A fitted model's guesses for known or invented materials (not calculations).

GaAlAs2 [I-42d], As vacancy, in the growth that favours it most by ML-r2SCAN+rVV10 with HSE06 band edges (remark: further charges may be stable) => defect formation energy ΔH_D,q (q = 0, E_F = E_V) 3.1 eV
BaGeSi [Pnma, #62], phosphorus-for-silicon substitution (PSi), defect formation energy minimized over growth conditions by ML-r2SCAN with HSE06 band edges (remark: further charges may be stable) => defect formation energy ΔH_D,q (q = 0, E_F = E_V) 1.1 eV